Values estimated by a neural network for materials that may not exist (not simulated directly)

ML-r²SCAN+rVV10 run on Fr4Ca4GeBiBr11 (space group R-3c) finished: in-plane (ab) electron effective mass = 0.88 m₀